SrLaY2Rh8 [Cm] was studied in ML-DFT-r2SCAN, where its plasma energy ħω_p equals 3.18 eV.

Within ML-BEEF-vdW, on RPBE's structures, a (010) slab of IrRhLa2Ge2 [Cmcm, No. 63] is found to have a BEEF-vdW hydrogen adsorption energy E_ads of -0.25 eV.

amorphous Zn51Li35Si14 oxide was studied in ML-DFT-r2SCAN (remark: a learned potential made the glass), where its low-frequency dielectric constant equals 9.7.

A neutral Sr vacancy in Sr3AlSb3 [Cmce] (Sr-rich) was studied in ML-r2SCAN+rVV10, where its formation energy E_f equals 4.08 eV.

Within ML-HSE06 with spin–orbit coupling, Zn0.6875Cd0.3125Se/GaAs on GaAs(001) (remark: this method failed a lab check) is found to have an electron barrier from the first layer into the second layer of 0.18 eV.

In0.75Ga0.25P/Hg0.375Mg0.625Se on GaAs(001) was studied in ML-HSE06 with spin–orbit coupling (remark: this method failed a lab check), where its hole barrier from the first layer into the second layer equals 0.39 eV.

melt-quenched amorphous Ga9Te91 was studied in ML-r2SCAN+rVV10 (remark: a learned potential made the glass), where its mass density equals 5.64 g/cm^3.

A single yttrium impurity atom in Bi [R-3m, No. 166] was studied in ML-r2SCAN+rVV10, where its solution enthalpy referenced to the pure solute element equals -0.85 eV.